MnPd9Te2 in P4/mmm by ML-r2SCAN meta-GGA -> interband ε2 (1.25 eV) 37.6
Sr3MgGe2O8 in P21/c, no. 14, calculated at 300 K by ML-r2SCAN meta-GGA -> lattice thermal conductivity (c) 1.31 W/(m K)